Fm-3m HgF2(110) on F-43m GaAs(100), fit 2
functional: ML-r²SCAN+rVV10 with HSE06 band edges
valence band offset of HgF2 with respect to GaAs: -2.4 eV

Zr2TcO6 [Pnnm], (100) surface
functional: ML-r2SCAN
surface formation energy: 1.3 J/m²

CsYMgS3 [Cmcm, no. 63], (130) face
functional: ML-r²SCAN+rVV10
surface formation energy: 0.5 J/m²

Zn4OSe3 [R3m, no. 160], carbon replacing oxygen (C_O)
functional: ML-r²SCAN+rVV10 with HSE06 band edges
remark: further charges may be stable
acceptor ionization energy (-1/0): 0.9 eV

CaY2S4 [Pnma, no. 62], cobalt replacing yttrium (Co_Y)
functional: ML-r²SCAN with HSE06 band edges
remark: further charges may be stable
transition level ε(0/+1) measured from the VBM: 0.5 eV

PrMnB4 [Pbam, no. 55]
functional: ML-r2SCAN
B_0: 167 GPa

LaPt5/AlN(000-1) interface
functional: ML-r2SCAN
specific interfacial energy: 1.5 J/m²

K3Sr3Zn [Imm2]
functional: ML-r²SCAN, quasi-harmonic to first order
mean linear thermal expansion coefficient at room temperature from r2SCAN: 27 ppm/K

Hf2TiGaN [Pmma, no. 51], (011) face
functional: ML-r2SCAN
E_vac − E_F: 3.7 eV

Al3Rh on amorphous ZrO2
functional: ML-r2SCAN
remark: a learned potential made the glass
unrelaxed W_ad: 2.1 J/m²

NaF(100) on trigonal Pr2O3(0001)
functional: ML-r²SCAN+rVV10 with HSE06 band edges
remark: 4f levels left out
valence band offset of NaF with respect to Pr2O3: -3.0 eV

amorphous Zn37Y10.4O52.6
functional: ML-r2SCAN
remark: a learned potential made the glass
static relative permittivity: 14

Ba3SrCu2 [C2/m], (111) surface
functional: ML-r²SCAN+rVV10
E_vac − E_F: 2.4 eV

Cr4CdAg9Se9 [P1, no. 1]
functional: ML-r2SCAN
formation energy per atom: -0.3 eV/atom

Ba2SiOF6 [Cc, no. 9]
functional: ML-r²SCAN+U+rVV10
estimated electronic band gap: 6.9 eV

amorphous In20.1Sn15.6Zn1.5O62.8
functional: ML-r2SCAN
remark: a learned potential made the glass
static relative permittivity: 16

melt-quenched amorphous H47C35Bi18 (ρ = 2.246 g/cm³)
functional: ML-r²SCAN+rVV10
remark: a learned potential made the glass
energy of formation: 0.1 eV/atom

amorphous FeCoHf (atomic ratio Fe:Co:Hf = 53:35:12)
functional: ML-r2SCAN
remark: a learned potential made the glass; the modulus is about 15% above a fully relaxed glass's
tensile modulus: 147 GPa

LuTi on amorphous HfO2
functional: ML-r2SCAN
remark: a learned potential made the glass; this method failed a lab check
eWF: 3.3 eV

W(100) contact to ML ZrSe2
functional: ML-r²SCAN+rVV10
work per unit area to rigidly separate the interface: 2.4 J/m²

Ga0.25Al0.75P/GaP heterojunction (substrate: In0.125Ga0.875P(001))
functional: ML-HSE06 with spin–orbit coupling
remark: this method failed a lab check
valence band offset of Al0.75Ga0.25P with respect to GaP: -0.5 eV

Zn(0001) on ZnTiO3(0001) (ilmenite structure)
functional: ML-r²SCAN+rVV10
remark: this method failed a lab check
separation work: 0.8 J/m²

MgZnBeS3 [Cc], Zn on S's site
functional: ML-DD-RSH-CAM
remark: further charges may be stable
acceptor ionization energy (-1/0): 4.1 eV

amorphous B13W11.1Al4.2Si4.2O67.5
functional: ML-r²SCAN with HSE06's shift
remark: a learned potential made the glass; this method failed a lab check
estimated Tauc gap: 4.5 eV